# Learned estimates of DFT results for possibly hypothetical materials (not first-principles results)

We ran ML-DFT (r2SCAN) on LuCuS2 (Pnma) and found that its r2SCAN high-frequency relative permittivity is 7.22.
We ran an ML model of a dielectric-dependent hybrid+SOC on the junction between NaNbO3 and Ba0.5Sr0.5Hf0.5Ge0.5O3 on a (001) Ba0.5Ca0.5Sn0.75Ti0.25O3 substrate (remark: this method failed a lab check) and found that its conduction band offset of Ba0.5Sr0.5Hf0.5Ge0.5O3 with respect to NaNbO3 is 3.14 eV.
We ran ML-r2SCAN+rVV10 with HSE06 band edges on the BaTiO3(010) (Amm2)/BaS(100) (Fm-3m) heterointerface and found that its valence band offset of BaTiO3 with respect to BaS is -1.57 eV.
We ran ML-hybrid DFT (HSE06) on FeGa2O4 (Imma) and found that its ε_∞ is 3.98.
We ran ML-r2SCAN+U on Ni5O6 (C2/m, No. 12) and found that its electron effective mass is 1.37 m_e.
We ran ML-hybrid DFT (HSE06) on Ba3Bi2W2O12 (Pn-3m, No. 224) and found that its predicted bandgap is 2.81 eV.
We ran ML-r2SCAN+D3 on Te-Sc-Sb-S glass (19 at.% Sc, 18 at.% Sb and 14 at.% S, balance Te) (remark: a learned potential made the glass) and found that its formation energy E_f is -0.44 eV atom⁻¹.
When the (100) surface of Be4SeTe3 (Pmn21) is calculated with ML-DFT (r2SCAN), the specific surface energy is 0.38 J m-2.
When Ba7CaSn2As8 (Pmc2_1, No. 26) (temperature: 300) is calculated with ML-r2SCAN+rVV10, the direction-averaged phonon thermal conductivity of the isotopically pure crystal at 300 K from the Boltzmann transport equation with r2SCAN is 1.10 W m⁻¹ K⁻¹.
We ran ML-hybrid DFT (HSE06) on MnTiSnO6 (P-1, No. 2) and found that its predicted bandgap is 2.85 eV.
We ran ML-r2SCAN+rVV10 on a V2AlC(0001) (P6_3/mmc)/Sr2Sn(001) (Pnma) stack, fit 2 (remark: this method failed a lab check) and found that its interface separation energy is 1.94 J m-2.
When Ba migration by the interstitial mechanism in BaHf3SnO7 (I-4m2) (charge: 2, path: the easiest) is calculated with ML-HSE06 on a learned potential's paths, the diffusion energy barrier is 1.33 eV.